| Crystal | Space group | Functional | Remark | Result |
|---|---|---|---|---|
| LiCaTlS2 | P-1 | ML-r2SCAN meta-GGA | - | average linear thermal expansion coefficient at 300 K 21.3 ×10⁻⁶ K⁻¹ |
| ZnMgTe (Zn fraction 0.8125)/In₀.₉₃₇₅Ga₀.₀₆₂₅As₀.₃₁₂₅P₀.₆₈₇₅ heterostructure (substrate: InP(001)) | - | ML-HSE06 + spin-orbit coupling | this method failed a lab check | valence band discontinuity ΔEv (positive if higher in the first layer) 0.28 eV |